Throughout this document, values are a machine-learned model's estimates of what the named functional would produce, not calculations or measurements. Some random noise has been added.

The surrogate r2SCAN+rVV10 data give the relaxed separation work (lower of the values for leaving the impurity on the film or on the substrate) for the Cu(111)-on-rhombohedral trifluoride-type AlF3(01-12) interface carrying 1/3 ML of F (remark: this method failed a lab check: a work of adhesion's change between two substrates) as 1.2 J/m².
Applied to a film of Ag(001) on TeO2(101) (paratellurite structure) with C at 2.3 atoms per nm² at the interface (remark: not checked against measurements), surrogate r2SCAN gives the relaxed separation energy per unit area as 0.1 J/m2.
The surrogate r2SCAN functional places the impurity-modified work of separation for an interface holding 12.4 atoms/nm² of F between TiN(001) and Al-ended 211 MAX-type Ti2AlC(0001) (remark: not checked against measurements) at 0.7 J/m².
Question: For the Sb(0001)/rutile-type TiO2(110) interface after the addition of an amount of S equivalent to 2.00 ML (remark: this method failed a lab check: a work of adhesion's change between two substrates), what is the relaxed separation energy per unit area in surrogate r2SCAN+rVV10? Answer: 0.3 J/m².
The entry for the Pb(111)/Ti-ended 211 MAX-type Ti2AlC(0001) stack with 8.3 F atoms per square nanometre between the layers (remark: not checked against measurements) records the surrogate r2SCAN relaxed work of adhesion as 0.4 J/m2.
We report the surrogate r2SCAN relaxed adhesion energy (work per area to split the interface, minimized over which surface keeps the impurity) for TaB(111) (CrB structure) covered first with 1.40 ML of H and then with Na(110) (remark: not checked against measurements) as 1.1 J/m2.
Surrogate r2SCAN+rVV10 predicts the relaxed work of separation for MoSi2(110) (molybdenum disilicide structure) coated with Zn(0001), with H at a dose of 2.8e14 cm^-2 at the boundary (remark: this method has passed no lab check, and failed one on pairs that react) to be 1.7 J/m².
With surrogate r2SCAN, the film-substrate work of separation (including relaxation, with the impurity remaining on the surface where it is more stable) for a layer of Ca(001) on a substrate of Ga2O3(100) (β-gallia structure) with 4.6 S atoms per square nanometre sandwiched between them (remark: not checked against measurements) is about 1.55 J/m².
The value we adopt for the surrogate r2SCAN+rVV10 relaxed separation work of the Sc(0001)/In2O3(110) (bixbyite structure) interface with 9.6e14 S atoms per square centimetre (remark: this method failed a lab check: a work of adhesion's change between two substrates) is about 5.4 J/m2.
Property: relaxed interfacial work of separation; system: a film of CuAu(101) on 4H-type SiC(10-10) with 11.3 H atoms per square nanometre at the interface (remark: this method failed its lab check); surrogate r2SCAN+rVV10 value: about 0.7 J/m2.
In surrogate r2SCAN+rVV10, the work of separation (relaxed separated slabs minus the joined interface, per unit area, with the impurity on its preferred side) associated with the W(110)/CrB-type NbB(010) stack with 12.0 atoms/nm² of H between the layers (remark: this method has passed no lab check, and failed one on pairs that react) is 4.17 J/m².
In the case of the TiAl(101)/Ti-ended Ti2SnC(0001) (211 MAX structure) boundary decorated with O at a dose of 4.3e14 cm^-2 (remark: not checked against measurements), the relaxed work of separation (impurity left on the energetically preferred surface) from surrogate r2SCAN is 2.86 J/m².
For the relaxed separation work for Mo(110)/Ni2Si(100) (Co2Si structure) with N impurities at 1.4e15 cm⁻² between film and substrate (remark: not checked against measurements), the surrogate r2SCAN value is 1.3 J/m2.
Density functional theory with surrogate r2SCAN puts the relaxed interfacial work of separation for Fe(110) deposited over 0.17 ML of B on Pt-ended delafossite-type PtCoO2(0001) (remark: not checked against measurements) at 5.2 J/m².
Surrogate r2SCAN+rVV10 | the Cu(001)/Fe2P-type Pd2Si(11-21) stack with Cl at a dose of 1.4e15 cm^-2 between the layers (remark: this method has passed no lab check, and failed one on pairs that react) | relaxed adhesion energy (work per area to split the interface, minimized over which surface keeps the impurity) | about 1.9 J/m²
For reference, the surrogate r2SCAN separation energy per unit area (after relaxation, impurity kept on the side that minimizes the energy) for Mg(0001) on Sc2O3(110) (bixbyite structure) with 3/4 ML of B where the two meet (remark: not checked against measurements) is 1.3 J/m².
